Estimates, from a fitted model

For each compound: ML-estimated ΔH_f [eV/atom]; ML-estimated melting point [kelvins]; ML-estimated rigidity modulus [gigapascals]; ML-estimated Debye characteristic temperature [kelvin]
Ag1 Nb3 S2 [C2/m] -0.70 1623 52 285
Bi1 Na1 O12 Si5 -2.76 1354 37.7 452
Hg3 Tb1 -0.46 1097 19.4 143
Ho1 Nd2 -0.06 1327 18.6 166
GaAl1.04Pd0.96 -0.60 1114 46.6 331
Cl1 O1 Sc1 -3.34 1757 28.0 358
Os2 P3 Pd18 Ti1 -0.34 1442 60 273
N5 Zr6 -1.80 2783 124 547
Ag2 Cl6 Ta1 -1.18 719 6.8 132
Zn0.34Co2.66F4 -2.05 1227 33.9 403
La0.94Dy0.06In3 -0.55 1404 27.4 193
F7 Nb1 Rb2 -3.27 709 11.1 209
I2 Ta1 -0.47 1147 11.8 123
Tb2C2O2 -2.31 2057 39.8 321
Os1 Si3 -0.18 1649 107 463
Ir5 Sn3 -0.19 1789 76 267
Fe1 P7 Rb1 -0.34 1095 35.9 381
As2 S7 Si1 -0.32 618 8.7 205
Cl5 P1 -0.75 252 4.45 160
Ca2Nb3GaO11 -2.97 1714 54 460
Cd11 Rh2 -0.14 856 31.0 211
Ba6 Na6 O5 Sn2 -1.58 1307 21.0 237
In1 Zr2 -0.39 1916 51 298
As1 Hf2 [Fd-3m] -0.91 2465 68 254
Ca4CoSbO8 [Cmmm] -2.64 1830 66 504
Cu1 O3 Ti1 -2.30 1680 51 451
As4 Co1 O7 -1.34 854 22.6 300
Na2 O7 Zn6 -1.77 1587 36.9 403
H2 Si1 0.06 270 7.1 290
Co1 Rh5 0.02 1846 134 462
Pd2W -0.06 1950 107 358
Gd2SSe2 -2.23 1821 32.8 241